# Properties predicted by machine learning for materials that may not exist

| crystal | space group | theory | static dielectric constant |
|---|---|---|---|
| Ba$_{10}$Zr$_{3}$Ir$_{12}$O$_{37}$ | #160 | ML-PBEsol+U | 24.2 |
| RbHoScTl$_{3}$S$_{5}$ | #1 | ML-r2SCAN and r2SCAN+rVV10 | 20.5 |
| PdCr$_{3}$O$_{8}$ | #12 | ML-r2SCAN+U and PBEsol+U | 11.5 |
| LiTiP$_{5}$Se$_{12}$ | #4 | ML-r2SCAN and r2SCAN+rVV10 | 10.9 |
| K$_{2}$HfMgPd$_{3}$Se$_{8}$ | #11 | ML-DFT (r2SCAN) | 15.0 |
| K2MoO4 | Fd-3m | ML-r2SCANh | 6.34 |
| K$_{3}$B$_{2}$N$_{3}$ | #14 | ML-DFT (r2SCAN) | 7.8 |
| SrFeVMo3O14 | I-4m2 | ML-r2SCAN+U, with HSE06's ε∞ | 12.5 |
| Ba2TiZr2ReO12 | P3 | ML-r2SCANh | 17.5 |
| Ca2HgAs2 | Cmc21 | ML-r2SCAN and r2SCAN+rVV10 | 20.5 |
| In$_{4}$B$_{6}$O$_{15}$ | #146 | ML-DFT (r2SCAN) | 7.0 |
| As$_{2}$Se$_{2}$O | #166 | ML-HSE06+D3 | 167 |
| Ca$_{4}$Pd$_{4}$Fe$_{3}$Cl$_{22}$ | #215 | ML-DFT (r2SCAN) | 7.7 |
| Ca$_{3}$AlN$_{3}$ | #62 | ML-DFT (r2SCAN) | 17.2 |
| Pd$_{3}$Ta$_{2}$Se$_{8}$ | #164 | ML-r2SCAN and r2SCAN+rVV10 | 12.3 |
| PbSnF4 | P4/mmm | ML-r2SCAN0 | 41.9 |
| Cs$_{3}$BiSe$_{4}$ | #14 | ML-r2SCAN and r2SCAN+rVV10 | 7.9 |
| Mg$_{4}$MoRuF$_{12}$ | #136 | ML-r2SCAN and HSE06 | 5.61 |
| Sr2Cu3O4Cl2 | I4/mmm | ML-PBEsol+U | 10.5 |
| Ca$_{2}$ZnSe$_{3}$ | #9 | ML-HSEsol | 7.9 |
| Ag$_{2}$InAlSe$_{4}$ | #82 | ML-r2SCAN and r2SCAN+rVV10 | 9.6 |
| K2NaNbO8 | I-42m | ML-DFT (r2SCAN) | 8.2 |
| La$_{2}$HfZn$_{2}$As$_{2}$F$_{8}$ | #2 | ML-DFT (r2SCAN) | 19.1 |
| Fe$_{2}$MoO$_{5}$ | #12 | ML-r2SCAN and HSE06 | 10.8 |